# A fitted model's guesses for materials that may not exist (not calculations)

Calculations on Sn substituting for Ti in Ca2TiO4 [Pnma] with ML-DFT-HSE06 (remark: further charges may be stable) yield a (0/−) defect level above the top of the valence band of 5.23 eV. Calculations on a H interstitial defect in Sb2Mg4O9 [P-3c1] with ML-DD-RSH-CAM (remark: further charges may be stable) yield a (0/−) defect level above the top of the valence band of 6.16 eV. With ML-r2SCAN with HSE06 band edges, we obtain for Sr substituting for Zn in Cu2ZnGeS4 [Pmn2_1] (remark: further charges may be stable) a (0/−) defect level above the top of the valence band of 1.91 eV. Calculations on O on As's site in InGa2As3 [Cc] with ML-r2SCAN+rVV10 with HSE06 band edges (remark: further charges may be stable) yield a (0/−) defect level above the top of the valence band of 0.78 eV. With ML-r2SCAN with HSE06 band edges, we obtain for Ta substituting for Zn in ZnSe [P6_3mc] (remark: further charges may be stable) a (0/−) defect level above the top of the valence band of 2.61 eV. With ML-DFT-HSE06, we obtain for B substituting for As in ScAsS3 [Pnma] (remark: further charges may be stable) a (0/−) defect level above the top of the valence band of 1.44 eV. Calculations on a Se-on-Cd antisite defect in CdMnSe2 [Cm] with ML-r2SCAN+rVV10 with HSE06 band edges (remark: further charges may be stable) yield a (0/−) defect level above the top of the valence band of 1.58 eV. With ML-r2SCAN+rVV10 with HSE06 band edges, we obtain for a Ce-on-K antisite defect in KLiCeS3 [P2_1/m] (remark: further charges may be stable) a (0/−) defect level above the top of the valence band of 2.36 eV. Calculations on O on F's site in Na5B4Si4O16F [I-4] with ML-r2SCAN with HSE06 band edges (remark: further charges may be stable) yield a (0/−) defect level above the top of the valence band of 2.75 eV. Calculations on Ga substituting for Sn in TiSn7O16 [Immm] with ML-r2SCAN with HSE06 band edges (remark: further charges may be stable) yield a (0/−) defect level above the top of the valence band of 0.75 eV. Calculations on K on Ba's site in BaF2 [Pnma] with ML-DFT-HSE06 (remark: further charges may be stable) yield a (0/−) defect level above the top of the valence band of 1.07 eV. Calculations on S substituting for As in Sr(AsF6)2 [P1] with ML-DD-RSH-CAM (remark: further charges may be stable) yield a (0/−) defect level above the top of the valence band of 8.27 eV. With ML-DFT-HSE06, we obtain for N substituting for Se in GeSe2 [I-42d] (remark: further charges may be stable) a (0/−) defect level above the top of the valence band of 0.54 eV. Calculations on Cl substituting for O in C13H14O3S [P-1] with ML-r2SCAN with HSE06 band edges (remark: further charges may be stable) yield a (0/−) defect level above the top of the valence band of 3.65 eV. With ML-r2SCAN with HSE06 band edges, we obtain for Cl substituting for O in Ba12Zr9W2O36 [Cmmm] (remark: further charges may be stable) a (0/−) defect level above the top of the valence band of 4.04 eV. Calculations on Li on Sr's site in Sr2CuO2Br [R-3m] with ML-DD-RSH-CAM (remark: further charges may be stable) yield a (0/−) defect level above the top of the valence band of 2.12 eV.